Machine-learning estimates for materials that may not exist (not first-principles results).

Formula & Space group & System & Method & Remark & Result \\
\hline
beta′-LiZr2(PO4)3 & - & - & ML-HSE06 & - & below-gap reflectance 0.0612 \\
KInO2 & I4/mcm & - & ML-r2SCAN+rVV10 shifted to the HSE06 gap & - & direct absorption edge (α = 1 μm⁻¹) 3.33 eV \\
cubic SrF2(110) deposited on orthorhombic Sr3As4(010) & - & - & ML-r2SCAN+rVV10 & - & minimum atom–atom distance between film and substrate 2.45 angstrom \\
K6RaBr4Cl4 & P-31m & - & ML-r2SCAN+rVV10 & - & m_e* (DOS) 0.42 mₑ \\
ZnYGe2 & P4/mmm & - & ML-r²SCAN & - & optical reflectivity R at 633 nm 67.3 % \\
Tl3Nb5F12 & P63mc & - & ML-r2SCAN+rVV10 & - & average volume per atom 16.4 Å3/atom \\
amorphous La37Na30Te33 & - & - & ML-r2SCAN+rVV10 & a learned potential made the glass & average CN 7.8 \\
IrRhZnSn & F-43m & - & ML-r²SCAN & - & ΔE_f with SOC -0.31 eV atom⁻¹ \\
Tm2OS2 & P21/c & - & ML-r²SCAN & - & Pugh's ductility index (B/G) 2.07 \\
Ca2AgNb3O8 & R3m & - & ML-r²SCAN & - & elastic modulus c13 93 GPa \\
PdSn5 & Cmmm & - & ML-r²SCAN & - & product of resistivity and mean free path 11.0 ×10⁻¹⁶ Ω m² \\
AgCuSc2Te4 & I-4 & 300 K & ML-r2SCAN+rVV10 & - & 50% thermal conductivity accumulation frequency 20.8 1/cm \\